film of CuAu(101) on Hf-terminated SrHfO₃(101) by ML-r²SCAN+rVV10 with HSE06 band edges → electron Schottky barrier 2.90 eV
film of Au(001) on AlN(101̄0) by ML-r²SCAN+rVV10 with HSE06 band edges → electron Schottky barrier 3.43 eV
Ni(111) on BaO(001) (rock salt structure) by ML-r²SCAN+rVV10 with HSE06 band edges → electron Schottky barrier 1.43 eV
film of Sc(0001) on BeO(112̄0) by ML-r²SCAN+rVV10 with HSE06 band edges → electron Schottky barrier 4.18 eV